formula	space group	method	static dielectric constant
half-Heusler NdPdBi	-	ML-r2SCAN and r2SCAN+rVV10	21
Ag2 Ca1 P2 Sr1	P3̄m1	ML-r2SCAN and r2SCAN+rVV10	24
Cu3 Sb4 Y3	I4̄3d	ML-r²SCAN	31
BaSr3Ti4O12	Im-3m	ML-r2SCAN+U, with PBEsol+U's ε∞	204